| Formula | Symmetry | Functional | Remark | Result |
|---|---|---|---|---|
| BiP2O6F | P-1 | ML-r²SCAN+rVV10 | - | me* 1.27 m_e |
| β-In0.5Ga1.5O3/β-Al1.5Ga0.5O3 heterostructure, pseudomorphic on β-Ga2O3(010) | - | an ML model of a dielectric-dependent hybrid+SOC | this method failed a lab check | valence band offset (first layer relative to the second layer) 0.17 eV |